Surrogate-model predictions

Within ML-estimated r2SCAN+rVV10, rock salt-structured NbN(110) covered by Hf(0001) (remark: this method has passed no lab check, and failed one on pairs that react) is found to have a work of interfacial separation per unit area of 4.25 J/m^2.
Within ML-estimated r2SCAN+rVV10, hexagonal BN(0001) with a cubic ZrMo2(111) overlayer (remark: this method failed a lab check: work of separation) is found to have an interface separation energy of 0.85 J/m^2.